# Machine-learning estimates for materials that may not exist (not first-principles results)

With ML-r2SCAN meta-GGA, we obtain for a (001)-oriented tetragonal BaTeF6 surface in P42/nmc, No. 137 an ionization energy of 7.7 eV.
Calculations on the (10-11) surface of N6MgAl2 in R-3m with ML-r2SCAN meta-GGA yield a surface energy of 0.9 J/m².